Surrogate-model predictions

formula	symmetry	case	method	remark	result
diamond	-	one As atom in place of a host C atom directly beside the Na-on-C substitution	ML-HSE06	-	binding energy, neutral complex from neutral partners 7.02 eV
α-quartz SiO2	-	vacant O site as a nearest neighbour of the I_O substitutional defect	ML-HSE06	-	binding energy (positive if they attract) (I_O(0) + v_O(0) → I_O–v_O(0)) 1.31 eV
monoclinic HfO2	P21/c	Lu_Hf-N_O pair	ML-HSE06	shallow levels aren't counted	transition level above valence band (+4/+3) 0.73 eV
alpha-Al2O3	R-3c	Li on Al's site next to P on O's site	ML-HSE06	-	binding energy (positive if they attract) (Fermi level at mid-gap) -0.02 eV